A fitted model's guesses for known or invented materials:

Crystal  Space group  System  Method  Remark  Result
Mg3Ti4HgN8  P63mc, no. 186  -  ML-r²SCAN  -  formation energy -1.23 eV/atom
CsHBrCl  Cm  -  ML-r²SCAN+rVV10  -  conduction-band effective mass 0.43 mₑ
BaCl(OH) homobilayer  -  -  ML-r²SCAN+rVV10  this method failed a lab check  interlayer separation energy 0.419 J m-2
NaB13C2  Imma, no. 74  vacant B site (Va_B)  ML-HSE06  further charges may be stable  transition level ε(0/-) measured from the VBM 1.02 eV